ML estimates for materials that may not exist

| Crystal | Symmetry | Functional | Shear modulus [GPa] |
|---|---|---|---|
| Al₂HgSiSb₄ | No. 121 | ML-r²SCAN | 30.1 |